Machine-learning estimates, not calculations

With ML-estimated r2SCAN+rVV10, we obtain for cubic MgAu(111) grown on bcc Na(100) a work of separation of 1.36 J/m².
Calculations on P63/mmc Ru(0001) on I-42d CdGeAs2(110) with ML-estimated r2SCAN+rVV10 (remark: this method failed a lab check: work of separation) yield a work of separation of 2.8 J/m².
Calculations on body-centered tetragonal In(101) grown on orthorhombic Rh<sub>2</sub>S<sub>3</sub>(001) with ML-estimated r2SCAN+rVV10 (remark: this method failed a lab check: work of separation) yield a work of separation of 1.57 J/m².
With ML-estimated r2SCAN+rVV10, we obtain for orthorhombic Ru<sub>2</sub>Si(001) grown on rhombohedral CaCN<sub>2</sub>(11-20) (remark: this method failed a lab check: work of separation) a work of separation of 1.06 J/m².
With ML-estimated r2SCAN+rVV10, we obtain for orthorhombic PtGe<sub>2</sub>(110) grown on rhombohedral RbTbS<sub>2</sub>(10-14) (remark: this method failed a lab check: work of separation) a work of separation of 0.67 J/m².
With ML-estimated r2SCAN+rVV10, we obtain for cubic Mo<sub>3</sub>Ge(111) grown on hexagonal WC(10-10) a work of separation of 4.54 J/m².
With ML-estimated r2SCAN+rVV10, we obtain for Fm-3m Ni(110) on Pnma SnSe(100) (remark: this method failed a lab check: work of separation) a work of separation of 2.07 J/m².
Calculations on α-Ga(111) grown on rhombohedral GeTe(11-20) with ML-estimated r2SCAN+rVV10 (remark: this method failed a lab check: work of separation) yield a work of separation of 0.99 J/m².
With ML-estimated r2SCAN+rVV10, we obtain for Ce(111) on a Ti-terminated CaTiO<sub>3</sub>(010) substrate (remark: this method failed a lab check: a work of adhesion's change between two substrates) a work of separation of 2.27 J/m².
Calculations on fcc Au(111) grown on Heusler Co<sub>2</sub>MnSn(100) with ML-estimated r2SCAN+rVV10 yield a work of separation of 3.11 J/m².
Calculations on tetragonal Hf<sub>2</sub>Ge(211) grown on trigonal MgCl<sub>2</sub>(0001) with ML-estimated r2SCAN+rVV10 (remark: this method failed a lab check: work of separation) yield a work of separation of 0.18 J/m².
With ML-estimated r2SCAN+rVV10, we obtain for Rh(111) on an YB<sub>2</sub>(10−11) substrate (remark: this method has passed no lab check, and failed one on pairs that react) a work of separation of 4.25 J/m².